Estimates, from a fitted model

For each compound: ML-estimated band-gap energy [eV]; ML-estimated formation enthalpy per atom [eV/atom]; ML-estimated Debye characteristic temperature [K]; ML-estimated room-temperature thermal conductivity [W/(m K)]
Sr2FeGe2S6O = 2.4 -1.4 280 1.12
Se0.95Ni0.05 = 1.5 -0.01 170 1.33
Ge0.3Sn0.7O = 1.4 -1.5 330 3.55
Cs2SnI0.44Cl5.56 = 3.6 -1.7 130 0.60
Y0.73Al0.27N = 2.5 -1.7 540 3.96
CeTmSe2.98S0.02 = 1.1 -2.1 230 0.93
WSe1.7Te0.3 = 1.5 -0.54 220 14.4
Ba8Ti2W3O21 = 3.6 -3.1 340 1.28
Rb2PTe3 (C2/m, No. 12) = 1.6 -0.70 120 0.75
Lu0.8Tb0.2VO4 = 3.6 -3.1 410 6.5
LiZnAlF6 = 9.6 -3.4 490 4.11
La3Na3P2S11 = 3.3 -1.6 260 1.11
Na5MoNO4 = 3.0 -1.6 370 2.04
EuY2O4 = 2.7 -3.8 420 2.92
Sr2Ga2O5 = 4.7 -2.7 410 3.39
BaCl1.9F0.1H4O2 = 7.1 -1.7 270 1.16
La3Sb5O12 = 3.3 -2.4 290 1.82
TlNdS2 = 2.1 -1.7 200 1.23
Bi2Cr3Cd3S2Cl17 = 2.2 -1.2 190 0.69
CsPS6 = 2.9 -0.59 170 0.97
KAlGe3O8 = 5.4 -2.3 420 2.62
AlAs0.15P0.85 = 2.3 -0.79 500 22.6
Cu0.95Zn0.05InTe2 = 1.0 -0.33 200 3.62
Ba3BiSe4Cl = 1.7 -1.8 180 0.56